Machine-learning estimates, not calculations

film of tetragonal HfH₂(101) on hexagonal NbB₂(101̄1) / ML-estimated r2SCAN+rVV10 / work per unit area to separate the interface into two free surfaces: 2.98 J/m²
film of fcc Ni(100) on tetragonal BiOBr(001) / ML-estimated r2SCAN+rVV10 (remark: this method failed a lab check: work of separation) / work per unit area to separate the interface into two free surfaces: 0.8 J/m²
P4/mmm PdHg(101) on Pnma Ni2Si(100) / ML-estimated r2SCAN+rVV10 / work per unit area to separate the interface into two free surfaces: 2.56 J/m²
film of cubic K₂PtCl₆(100) on orthorhombic InOF(011) / ML-estimated r2SCAN+rVV10 / work per unit area to separate the interface into two free surfaces: 0.35 J/m²
film of tetragonal Zr₂Si(001) on orthorhombic PbBr₂(100) / ML-estimated r2SCAN+rVV10 (remark: this method failed a lab check: work of separation) / work per unit area to separate the interface into two free surfaces: 2.11 J/m²
P-3m1 Ta2C(0001) on Fm-3m SnF3(111) / ML-estimated r2SCAN+rVV10 (remark: this method failed a lab check: work of separation) / work per unit area to separate the interface into two free surfaces: 1.71 J/m²
film of tetragonal YSi₂(001) on cubic MgAu(100) / ML-estimated r2SCAN+rVV10 / work per unit area to separate the interface into two free surfaces: 2.37 J/m²
film of cubic FeNi₃(100) on rutile RuO₂(100) / ML-estimated r2SCAN+rVV10 / work per unit area to separate the interface into two free surfaces: 3.31 J/m²